Approximate values: calculated results with some random noise added.

[approximate DFT (r2SCAN)] The free energy of solute segregation to grain boundaries for Tc in Al at 450 K is about -0.35 eV.
In approximate DFT (r2SCAN), the free energy of solute segregation to grain boundaries associated with nickel containing dissolved nitrogen at 650 kelvin is about -1.11 eV.
The free energy of solute segregation to grain boundaries that approximate DFT (r2SCAN) assigns to tantalum containing dissolved potassium at 800 kelvin is -2.01 eV.
The approximate DFT (r2SCAN) number for the free energy of solute segregation to grain boundaries of W in Co at 800 K is -0.23 eV.
Result for platinum containing dissolved lanthanum at 900 kelvin, approximate DFT (r2SCAN) level, free energy of solute segregation to grain boundaries: -1.30 eV.
Q: What is the approximate DFT (r2SCAN) free energy of solute segregation to grain boundaries for Rh solute in hcp Co at 600 K? A: 0.1 eV.
Within approximate DFT (r2SCAN), the free energy of solute segregation to grain boundaries for aluminum containing dissolved platinum at 500 kelvin comes to about -0.33 eV.
The free energy of solute segregation to grain boundaries obtained with approximate DFT (r2SCAN) for ruthenium containing dissolved chlorine at 400 kelvin is about -1.82 eV.
Density functional theory with approximate DFT (r2SCAN) puts the free energy of solute segregation to grain boundaries for copper containing dissolved indium at 650 kelvin at -0.6 eV.
Using approximate DFT (r2SCAN), we find that the free energy of solute segregation to grain boundaries for silver containing dissolved molybdenum at 850 kelvin is about -0.08 eV.
For iridium containing dissolved zinc at 900 kelvin, we find the approximate DFT (r2SCAN) free energy of solute segregation to grain boundaries to be -0.28 eV.
The approximate DFT (r2SCAN) prediction for the free energy of solute segregation to grain boundaries of silver containing dissolved vanadium at 600 kelvin is -0.01 eV.
